Ca$_{6}$Sr$_{2}$BaSbAs$_{5}$ (0001) surface in R$\bar{3}$m | ML-r²SCAN | E$_{vac}$ − E$_{VBM}$ 2.7 eV
Zn35SnTe36 in P3m1, (0001) surface | ML-r²SCAN | E$_{vac}$ − E$_{VBM}$ 4.9 eV